Machine-learning estimates, not calculations

At the ML-predicted HSE06 level, a Be–Nb defect pair (Be$_{i}$–Nb$_{Hf}$) in monoclinic HfO$_{2}$ shows a pairing energy (neutral pair from neutral constituents, energy cost of separating the pair) of 0.47 eV.
At the surrogate HSE06 level, Ca on Ga's site next to interstitial Cu in wurtzite GaN (P63mc) shows a pairing energy (n-type limit, E$_{F}$ = E$_{c}$, energy cost of separating the pair) of 0.8 eV.